Machine-learning estimates, not calculations

ML-HSE06 gives a nearest-neighbor pair of In in place of one Ga atom and As on the O site in monoclinic Ga2O3 a binding energy (positive if they attract) (Fermi level at the conduction band's bottom) of -0.04 eV.
surrogate HSE06 predicts that Ge migration by the interstitial mechanism in LiTaO3 (space group R3c) (rhombohedral, charge 0) has a hopping barrier for long-range diffusion of 0.7 eV.
ML-predicted HSE06 predicts that a complex of silver on the titanium site and the oxygen vacancy in anatase (TiO2) has a binding energy of the complex formed via Ag_Ti(0) + v_O(+2) → Ag_Ti–v_O(+2) of 0.59 eV.
ML-HSE06 predicts that F on As's site next to interstitial Li in zinc-blende GaAs (remark: shallow levels aren't counted) has a position of the +1/-1 level above the VBM of 0.88 eV.